# Estimates from a network trained on simulations for materials that may not exist (not simulated directly)

WS2 monolayer supported on Ru(10-11) / ML-r2SCAN+rVV10 / unrelaxed W_sep: 1.58 J/m²